Machine-learning estimates, not calculations

Task: estimate the ML-predicted HSE06 result for the Pd-on-Si substitution in the first coordination shell of substitutional Pt on the Si site in silicon.
Answer: equilibrium binding energy at the valence band's top 0.7 eV

Q: What does ML-HSE06 give for a vacancy of Zr next to interstitial C in monoclinic ZrO2?
A: The binding energy (positive if they attract) (Fermi level at the conduction band's bottom) is -1.32 eV.

Task: estimate the ML-predicted HSE06 result for substitutional Si on the Hf site directly beside Cu at a site normally held by Hf in monoclinic HfO2.
Answer: reaction energy gain for Cu_Hf(-2) + Si_Hf(0) → Cu_Hf–Si_Hf(-2) 0.99 eV

Task: estimate the ML-predicted HSE06 result for the Co_i defect with the V_C defect as its nearest neighbour in 3C-SiC.
Answer: binding energy at E_F = mid-gap 0.55 eV

Task: estimate the ML-estimated HSE06 result for the As_O-Mo_Ga pair in beta-Ga2O3 (space group C2/m).
Answer: neutral complex dissociation energy 1.53 eV

Task: estimate the surrogate HSE06 result for a nearest-neighbor pair of a Li_i interstitial and Zn on the Si site in beta-Si3N4 (space group P63/m).
Answer: binding energy (positive if they attract) (Zn_Si(-1) + Li_i(+1) → Zn_Si–Li_i(0)) 1.04 eV

Task: estimate the ML-estimated HSE06 result for La on Ga's site next to Nb on Ga's site in 3C-GaP.
Answer: stabilization energy of the pair in La_Ga(0) + Nb_Ga(+1) → La_Ga–Nb_Ga(+1) 0.18 eV

Q: What does ML-predicted HSE06 give for the N_As-Ta_Ga pair in ZB GaAs?
A: The reaction energy gain for N_As(0) + Ta_Ga(+1) → N_As–Ta_Ga(+1) is 0.21 eV.

Q: What does estimated HSE06 give for the B_Al-F_i pair in rhombohedral LaAlO3?
A: The complex binding energy, B_Al(0) + F_i(0) → B_Al–F_i(0) is 0.74 eV.

Q: What does ML-estimated HSE06 give for O on Al's site next to interstitial Fe in theta-Al2O3 (space group C2/m)?
A: The Fermi-level-dependent binding energy at the valence band's top is -1.27 eV.

Q: What does ML-DFT-HSE06 give for vanadium at an interstitial site adjacent to Be at a substitutional site in cubic diamond (C)?
A: The Eb for (Be(C)-vanadium(i)) (q = +1) from Be(C) (q = -1) + vanadium(i) (q = +2) (positive means attraction) is 5.25 eV.

Task: estimate the ML-estimated HSE06 result for the 1NN complex of Re at a site normally held by B with the N monovacancy in h-BN (space group P63/mmc).
Answer: neutral-state association energy 4.85 eV

Task: estimate the ML-predicted HSE06 result for the nearest-neighbour configuration of substitutional N on the O site and the Lu_In substitutional defect in crystalline InGaZnO4, with Ga and Zn ordered in rows.
Answer: binding energy of the pair in charge state +5 -0.18 eV

Task: estimate the estimated HSE06 result for Be occupying one Hf site and an interstitial F atom side by side in HfZrO4 (space group Pc) (an ordered alloy).
Answer: binding energy in the neutral charge state 0.85 eV

Task: estimate the ML-estimated HSE06 result for substitutional Hf on the Ga site in the first coordination shell of the S_N substitutional defect in wurtzite GaN.
Answer: energy lowering upon pairing, Hf_Ga(+1) + S_N(+1) → Hf_Ga–S_N(+2) -0.75 eV

Task: estimate the ML-predicted HSE06 result for substitutional Nb on the Ti site in the first coordination shell of I occupying one O site in anatase TiO2.
Answer: E_B (neutral) -0.24 eV

Q: What does ML-predicted HSE06 give for one H atom in an interstitial position paired with Mn at an interstitial site at nearest-neighbour distance in zinc-blende InP (space group F-43m)?
A: The binding energy (positive if they attract) (between neutral defects) is 0.98 eV.

Q: What does ML-estimated HSE06 give for the Ca_Sn-Ge_Sn pair in rutile SnO2?
A: The binding energy (positive if they attract) (Ca_Sn(0) + Ge_Sn(0) → Ca_Sn–Ge_Sn(0)) is 0.61 eV.

Q: What does surrogate HSE06 give for a nearest-neighbor pair of a Li interstitial and an I atom occupying a N site in wurtzite AlN?
A: The binding energy (positive if they attract) (I_N(0) + Li_i(+1) → I_N–Li_i(+1)) is 0.68 eV.

Q: What does ML-predicted HSE06 give for an extra Ni atom between lattice sites adjacent to a vacant Ge site in diamond-cubic Ge (space group Fd-3m)?
A: The complex binding energy for total charge 0 is 1.31 eV.

Task: estimate the ML-estimated HSE06 result for La on Sn's site next to Ta on Sn's site in litharge-type SnO.
Answer: binding energy (positive if they attract) (La_Sn(-1) + Ta_Sn(+1) → La_Sn–Ta_Sn(0)) 0.39 eV

Task: estimate the ML-HSE06 result for one Na atom in place of a host Zn atom directly beside the Nb_Zn substitutional defect in wurtzite ZnO (space group P63mc).
Answer: binding energy for Na_Zn(-1) + Nb_Zn(+3) → Na_Zn–Nb_Zn(+2) 1.47 eV

Q: What does ML-estimated HSE06 give for the K_i defect directly beside O at an interstitial site in α-quartz SiO2?
A: The complex binding energy with E_F at mid-gap is 2.1 eV.